{"formula": "La(111) on Mo2C(111) (ζ-Fe2N structure)", "xc": "ML-r2SCAN+rVV10", "remark": "this method failed a lab check", "ideal work of separation (W_sep) [J/m²]": 3.16}
{"formula": "Fe(110)/MoB2(01−12) (rhombohedral MoB2 type) interface", "xc": "ML-r2SCAN+rVV10", "remark": "this method failed a lab check", "ideal work of separation (W_sep) [J/m²]": 4.09}
{"formula": "Ir(111) on TaB(101) (CrB structure)", "xc": "ML-r2SCAN+rVV10", "remark": "this method failed a lab check", "ideal work of separation (W_sep) [J/m²]": 5.01}
{"formula": "Ta(110)/CoSi2(110) (fluorite type) interface", "xc": "ML-r2SCAN+rVV10", "remark": "this method failed a lab check", "ideal work of separation (W_sep) [J/m²]": 4.74}
{"formula": "Ni(111)/LaScO3(001) (orthorhombic perovskite type) interface", "xc": "ML-r2SCAN+rVV10", "remark": "this method failed a lab check", "ideal work of separation (W_sep) [J/m²]": 1.61}
{"formula": "Sr(111)/Al2O3(0001) (corundum structure) interface", "xc": "ML-r2SCAN+rVV10", "remark": "this method failed a lab check", "ideal work of separation (W_sep) [J/m²]": 1.48}
{"formula": "Co(0001)/MoO3(100) (molybdite type) interface", "xc": "ML-r2SCAN+rVV10", "remark": "this method failed a lab check", "ideal work of separation (W_sep) [J/m²]": 1.13}
{"formula": "Al3Sc(111)/YF3(111) (β-YF3 type) interface", "xc": "ML-r2SCAN+rVV10", "remark": "this method failed a lab check", "ideal work of separation (W_sep) [J/m²]": 0.66}
{"formula": "Cu(111)/KMgF3(110) (cubic perovskite type) interface", "xc": "ML-r2SCAN+rVV10", "remark": "this method failed a lab check", "ideal work of separation (W_sep) [J/m²]": 0.51}
{"formula": "Ir(001)/TiAl-terminated Ti3AlN(001) (antiperovskite type) interface", "xc": "ML-r2SCAN+rVV10", "remark": "this method failed a lab check", "ideal work of separation (W_sep) [J/m²]": 5.65}
{"formula": "TiN(001)/Li2CO3(001) (zabuyelite type) interface", "xc": "ML-r2SCAN+rVV10", "remark": "this method failed a lab check", "ideal work of separation (W_sep) [J/m²]": 0.51}
{"formula": "Pt3Sn(111)/NbB(010) (CrB type) interface", "xc": "ML-r2SCAN+rVV10", "remark": "this method failed a lab check", "ideal work of separation (W_sep) [J/m²]": 4.40}